Approximate values from a learned model for known or invented materials (not first-principles results).

Calculations on a-La0.8Ba0.2O1.4 in contact with InP with ML-r2SCAN with hybrid band edges (remark: a learned potential made the glass; this method failed a lab check) yield a CBO (La0.8Ba0.2O1.4 relative to InP) of 2.30 eV.

Calculations on a-Be0.9Ga0.1O1.05 in contact with GaAs with ML-r2SCAN with hybrid band edges (remark: a learned potential made the glass; this method failed a lab check) yield a CBO (Be0.9Ga0.1O1.05 relative to GaAs) of 2.66 eV.

With ML-r2SCAN with hybrid band edges, we obtain for amorphous Ta2Ca2O7 on 4H-SiC (remark: a learned potential made the glass; this method failed a lab check) a CBO (Ta2Ca2O7 relative to 4H-SiC) of 0.26 eV.

Calculations on a-Ta0.9Al0.1O2.4 in contact with GaN with ML-r2SCAN with hybrid band edges (remark: a learned potential made the glass; this method failed a lab check) yield a CBO (Ta0.9Al0.1O2.4 relative to GaN) of 1.33 eV.

Calculations on a-AlC0.33N0.78 in contact with GaN with ML-r2SCAN with hybrid band edges (remark: a learned potential made the glass; this method failed a lab check) yield a CBO (Al1C0.33N0.78 relative to GaN) of 0.90 eV.

Calculations on a-Ge0.8Mg0.2O1.8 in contact with 4H-SiC with ML-r2SCAN with hybrid band edges (remark: a learned potential made the glass; this method failed a lab check) yield a CBO (Ge0.8Mg0.2O1.8 relative to 4H-SiC) of -0.01 eV.

With ML-r2SCAN with hybrid band edges, we obtain for a-TmLaO3 in contact with GaN (remark: a learned potential made the glass; this method failed a lab check; 4f levels left out) a CBO (TmLaO3 relative to GaN) of 1.61 eV.

Calculations on amorphous Cu2Ta2O7 on monolayer WS2 with ML-r2SCAN with hybrid band edges (remark: a learned potential made the glass; this method failed a lab check) yield a CBO (Cu2Ta2O7 relative to WS2) of 0.79 eV.

Calculations on a-Ti0.9Dy0.1O1.95 in contact with single-layer MoSe2 with ML-r2SCAN with hybrid band edges (remark: a learned potential made the glass; this method failed a lab check; 4f levels left out) yield a CBO (Ti0.9Dy0.1O1.95 relative to MoSe2) of 0.19 eV.

Calculations on amorphous Hf0.6Sc0.4O1.54N0.17 on monolayer MoS2 with ML-r2SCAN with hybrid band edges (remark: a learned potential made the glass; this method failed a lab check) yield a CBO (Hf0.6Sc0.4O1.54N0.17 relative to MoS2) of 2.38 eV.

With ML-r2SCAN with hybrid band edges, we obtain for amorphous La0.6Si0.4O1.46N0.16 on monolayer MoTe2 (remark: a learned potential made the glass; this method failed a lab check) a CBO (La0.6Si0.4O1.46N0.16 relative to MoTe2) of 2.81 eV.

Calculations on a-Y0.7Hf0.3ON0.43 in contact with single-layer MoS2 with ML-r2SCAN with hybrid band edges (remark: a learned potential made the glass; this method failed a lab check) yield a CBO (Y0.7Hf0.3O1N0.43 relative to MoS2) of 2.74 eV.

Calculations on a-AlO0.6N0.6 in contact with Si3Ge with ML-r2SCAN with hybrid band edges (remark: a learned potential made the glass; this method failed a lab check) yield a CBO (Al1O0.6N0.6 relative to Si3Ge) of 1.33 eV.

Calculations on a-Hf0.9Zn0.1O1.63N0.18 in contact with 4H-SiC with ML-r2SCAN with hybrid band edges (remark: a learned potential made the glass; this method failed a lab check) yield a CBO (Hf0.9Zn0.1O1.63N0.18 relative to 4H-SiC) of 0.59 eV.

Calculations on a-Ho0.5Sr0.5O1.07N0.12 in contact with single-layer MoS2 with ML-r2SCAN with hybrid band edges (remark: a learned potential made the glass; this method failed a lab check; 4f levels left out) yield a CBO (Ho0.5Sr0.5O1.07N0.12 relative to MoS2) of 2.73 eV.

Calculations on a-Zr0.7Tb0.3O1.85 in contact with GaN with ML-r2SCAN with hybrid band edges (remark: a learned potential made the glass; this method failed a lab check; 4f levels left out) yield a CBO (Zr0.7Tb0.3O1.85 relative to GaN) of 1.40 eV.

Calculations on a-Zn0.6Zr0.4O1.02N0.25 in contact with GaN with ML-r2SCAN with hybrid band edges (remark: a learned potential made the glass; this method failed a lab check) yield a CBO (Zn0.6Zr0.4O1.02N0.25 relative to GaN) of 0.48 eV.

With ML-r2SCAN with hybrid band edges, we obtain for a-Ga0.8Lu0.2O1.5 in contact with SiGe3 (remark: a learned potential made the glass; this method failed a lab check) a CBO (Ga0.8Lu0.2O1.5 relative to SiGe3) of 0.52 eV.

Calculations on a-ZrO2 in contact with SiGe3 with ML-r2SCAN with hybrid band edges (remark: a learned potential made the glass; this method failed a lab check) yield a CBO (ZrO2 relative to SiGe3) of 1.76 eV.

With ML-r2SCAN with hybrid band edges, we obtain for a-Al0.6Lu0.4O1.5 in contact with single-layer MoS2 (remark: a learned potential made the glass; this method failed a lab check) a CBO (Al0.6Lu0.4O1.5 relative to MoS2) of 2.78 eV.

With ML-r2SCAN with hybrid band edges, we obtain for amorphous Al0.9Ge0.1O1.55 on 4H-SiC (remark: a learned potential made the glass; this method failed a lab check) a CBO (Al0.9Ge0.1O1.55 relative to 4H-SiC) of 0.77 eV.

Calculations on a-Ti0.6Ga0.4O1.8 in contact with single-layer WS2 with ML-r2SCAN with hybrid band edges (remark: a learned potential made the glass; this method failed a lab check) yield a CBO (Ti0.6Ga0.4O1.8 relative to WS2) of 0.44 eV.

With ML-r2SCAN with hybrid band edges, we obtain for a-Ho0.6Ta0.4O1.9 in contact with single-layer WSe2 (remark: a learned potential made the glass; this method failed a lab check; 4f levels left out) a CBO (Ho0.6Ta0.4O1.9 relative to WSe2) of 1.74 eV.

Calculations on a-Ba2Ta2O7 in contact with single-layer MoS2 with ML-r2SCAN with hybrid band edges (remark: a learned potential made the glass; this method failed a lab check) yield a CBO (Ba2Ta2O7 relative to MoS2) of 3.27 eV.

With ML-r2SCAN with hybrid band edges, we obtain for a-Sm2O3 in contact with single-layer WS2 (remark: a learned potential made the glass; this method failed a lab check; 4f levels left out) a CBO (Sm2O3 relative to WS2) of 2.87 eV.

Calculations on a-As0.7Hf0.3O2.35 in contact with GaN with ML-r2SCAN with hybrid band edges (remark: a learned potential made the glass; this method failed a lab check) yield a CBO (As0.7Hf0.3O2.35 relative to GaN) of 1.84 eV.

Calculations on a-Al2Be2O5 in contact with In2AsP with ML-r2SCAN with hybrid band edges (remark: a learned potential made the glass; this method failed a lab check) yield a CBO (Al2Be2O5 relative to In2AsP) of 3.72 eV.

Calculations on a-Sc0.7Nd0.3O1.5 in contact with Si with ML-r2SCAN with hybrid band edges (remark: a learned potential made the glass; this method failed a lab check; 4f levels left out) yield a CBO (Sc0.7Nd0.3O1.5 relative to Si) of 1.71 eV.

Calculations on amorphous Hf0.6Al0.4O1.8 on InSb with ML-r2SCAN with hybrid band edges (remark: a learned potential made the glass; this method failed a lab check) yield a CBO (Hf0.6Al0.4O1.8 relative to InSb) of 3.43 eV.

With ML-r2SCAN with hybrid band edges, we obtain for a-Ca2Sc2O5 in contact with Si (remark: a learned potential made the glass; this method failed a lab check) a CBO (Ca2Sc2O5 relative to Si) of 1.57 eV.

Calculations on a-Y0.7La0.3O0.91N0.39 in contact with 4H-SiC with ML-r2SCAN with hybrid band edges (remark: a learned potential made the glass; this method failed a lab check) yield a CBO (Y0.7La0.3O0.91N0.39 relative to 4H-SiC) of -0.37 eV.

Calculations on a-Ti0.8Hf0.2O2 in contact with Ge7Sn with ML-r2SCAN with hybrid band edges (remark: a learned potential made the glass; this method failed a lab check) yield a CBO (Ti0.8Hf0.2O2 relative to Ge7Sn) of 1.63 eV.